A fitted model's guesses (not calculations).

Within ML-r2SCAN, Fe9Ti2Er in R-3m, No. 166 is found to have a bulk modulus B of 141 GPa.
Mn16Mg9Ca3O28 in Immm, No. 71 was studied in ML-r2SCAN+U, where its bulk modulus B equals 151 GPa.
SnCrO2F in Cmcm, No. 63 was studied in ML-r2SCAN+rVV10, where its bulk modulus B equals 82 GPa.
Within ML-r2SCAN+rVV10, Na3SbTe3 in R3c, No. 161 is found to have a bulk modulus B of 19.5 GPa.
TlTiTe2 in P-3m1 was studied in ML-r2SCAN, where its bulk modulus B equals 37.6 GPa.
Within ML-r2SCAN, LiSrYbGaSbSe2 in R-3m is found to have a bulk modulus B of 45.8 GPa.
Within ML-r2SCAN, Al6Ba2BAs in R-3m, No. 166 is found to have a bulk modulus B of 59 GPa.
FeIn2AlMn2O8 in P312, No. 149 was studied in ML-r2SCAN+rVV10, where its bulk modulus B equals 170 GPa.
Sn2Mg2NiO7 in I4/mmm, No. 139 was studied in ML-r2SCAN, where its bulk modulus B equals 177 GPa.
Al5Pd4Rh in P4/mmm, No. 123 was studied in ML-r2SCAN, where its bulk modulus B equals 179 GPa.
ZnNiSr2GeAs in P-6m2, No. 187 was studied in ML-r2SCAN, where its bulk modulus B equals 60 GPa.
InRhTm in P-62m, No. 189 was studied in ML-r2SCAN, where its bulk modulus B equals 112 GPa.